Estimated by a model fitted to DFT

Task: estimate the ML-predicted HSE06 result for a nearest-neighbor pair of Sb at a Sn site and C at an O site in rutile SnO2 [P42/mnm].
Answer: binding energy, neutral complex from neutral partners 1.65 eV

Task: estimate the ML-estimated HSE06 result for a complex of a Co_i interstitial and a Na_i interstitial in diamond cubic Si [Fd-3m].
Answer: binding energy when E_F lies at mid-gap -0.28 eV

Q: What does estimated HSE06 give for P at a N site beside Hf substituting for B in h-BN [P63/mmc]?
A: The neutral complex dissociation energy is 0.73 eV.

Task: estimate the surrogate HSE06 result for the Cl_O-In_Zr complex in monoclinic ZrO2.
Answer: neutral-state association energy 5.14 eV